# Predictions of a model fitted to DFT for known or invented materials (not simulated directly)

crystal  space group  system  functional  remark  result
C14H28CoN2O12  P-1  -  ML-r2SCAN+rVV10  without LO-TO splitting  highest Γ-point phonon frequency 3492 cm⁻¹
ScZn2  Pnma  -  ML-r2SCAN, quasi-harmonic to first order  -  r²SCAN orientation-averaged coefficient of linear thermal expansion at 300 K 15.7 10⁻⁶/K
amorphous SiO2/HfO2 with a mixed-oxide dipole layer (50% Mo, 50% Mg)  -  -  ML-DFT-r2SCAN  a learned potential made the glass; this method failed a lab check; the HfO2 is largely crystalline  threshold voltage shift -0.240 V
Y2NpSi6  Pnma  -  ML-DFT-r2SCAN  -  shear modulus G 63 GPa
amorphous C54Si26H11N9 at 2.309 g/cm³  -  -  ML-DFT-r2SCAN  a learned potential made the glass  static dielectric constant ε0 11.3
(010) AgTeZnAsO4 surface  Pc  -  ML-DFT-r2SCAN  -  E_vac − E_VBM 5.88 eV
(110) elpasolite Rb2NaGaF6 surface  -  from the bulk band edges  ML-DFT-HSE06  -  E_vac − E_VBM 9.99 eV
a-Zr0.8Ca0.2O1.8/4H-SiC gate stack  -  -  ML-r2SCAN with hybrid band edges  a learned potential made the glass; this method failed a lab check  electron tunneling barrier 0.33 eV